README: all listed values are machine-learned estimates of what the stated method would give and should not be cited as calculations or measurements. Some random noise has been added.

Q: What is the estimated HSE binding energy (positive if they attract) (between neutral defects) for a zinc substitutional on strontium neighboring an antimony substitutional on titanium in tetragonal SrTiO3 (I4/mcm)? A: 0.73 eV.
The estimated HSE prediction for the E_bind for neutral pair from neutral constituents (positive means attraction) of a complex of Bi incorporated on the O sublattice and vanadium in an interstitial position in monoclinic HfO2 is 2.6 eV.
Result for the complex formed by interstitial aluminum and carbon incorporated on the oxygen sublattice in alpha-Al2O3 (R-3c), estimated HSE level, pair binding energy for neutral pair from neutral constituents (> 0 is attractive): about 7.1 eV.
System: a Zn interstitial defect neighboring a Cd-on-Si substitution (Znᵢ–Cd_Si) in 3C-carborundum (F4̄3m, cubic); functional: estimated HSE; binding energy (energy released on pairing) for neutral defects: 3.2 eV.
Next is Cl on S's site next to Te on S's site in 2H-WS2 (P63/mmc), where estimated HSE puts the E$_b$ for neutral defects (positive = bound) at -0.1 eV.
Here the association energy (neutral pair from neutral constituents, isolated defects minus complex) for interstitial B next to interstitial Mn in zinc-blende GaP (F-43m) is given by estimated HSE as 2.4 eV.
The entry for Sc on Mo's site next to Te on S's site in 2H-MoS2 (P63/mmc) records the estimated HSE E$_{b}$ (neutral pair from neutral constituents, energy cost of separating the pair) as 0.2 eV.
